Estimates for ideal, clean interfaces

compound, theory, remark, work of separation [J/m²]
Fd-3m Ge(100) on P21/m HfSe3(001), surrogate r2SCAN+rVV10, -, 0.6
TiSi2(111) (Fddd)/tetragonal TiAl(101) interface, surrogate r2SCAN+rVV10, -, 2.9
cubic ZrC(100)/NaCl-type NaI(100) interface, surrogate r2SCAN+rVV10, this method failed a lab check: work of separation, 0.4
tetragonal CoPt(100)/cubic RuSi(100) interface, surrogate r2SCAN+rVV10, this method failed a lab check: work of separation, 3.7
full-Heusler Co2MnGe(110)/cubic BaZrO3(110) interface, surrogate r2SCAN+rVV10, this method failed a lab check: work of separation, 1.7
orthorhombic NiSi(001)/B3 BeTe(110) interface, surrogate r2SCAN+rVV10, this method failed a lab check: work of separation, 1
Pm-3n Nb3Sn(110) on I-42d AgInTe2(110), surrogate r2SCAN+rVV10, this method failed a lab check: work of separation, 2.4
orthorhombic Pd2B(110)/tetragonal ZnF2(110) interface, surrogate r2SCAN+rVV10, this method failed a lab check: work of separation, 0.9